Properties predicted by machine learning for real and hypothetical materials (not simulated directly)

Compound & Symmetry & System & Theory & Remark & Result \\
\hline
AlSc$_{5}$Se$_{9}$ & P$\bar{1}$, #2 & missing selenium atom (VSe) & ML-r2SCAN with HSE06 band edges & further charges may be stable & transition level above valence band (+1/0) 1.7 eV \\
SnCa$_{2}$GeSe$_{4}$ & P$\bar{6}$, #174 & - & ML-r2SCAN+rVV10 & without LO-TO splitting & highest zone-center phonon 226 cm⁻¹ \\
monoclinic Co$_{2}$Al$_{9}$(001)/tetragonal PrOBr(001) stack & - & - & ML-r2SCAN+rVV10 & this method failed a lab check & work of separation 0.3 J/m² \\
Cr$_{2}$Ba$_{3}$S$_{6}$ & R$\bar{3}$c, #167 & chromium diffusing interstitially, ion charge: 1, path: the easiest & ML-HSE06 on a learned potential's paths & - & migration barrier 1.1 eV \\
In$_{0.1875}$Ga$_{0.8125}$As$_{0.1875}$P$_{0.8125}$/InAlP (In content 50%) grown on GaAs(001) & - & - & ML-HSE06 + spin-orbit coupling & this method failed a lab check & hole barrier from the first layer into the second 0.5 eV \\
film of VPd$_{2}$ on ZnO(10$\bar{1}$0) & - & - & ML-r2SCAN with HSE06 band edges & this method failed a lab check & electron barrier -0.1 eV \\
a-Sn-Ge-Te-O (cation ratio Sn:Ge:Te = 46:35:19) & - & - & ML-r2SCAN+rVV10 & a learned potential made the glass & density 5.5 g/cm³ \\
TaAlCd$_{2}$O$_{6}$ & R$\bar{3}$, #148 & - & ML-r²SCAN & - & bulk modulus 204 GPa \\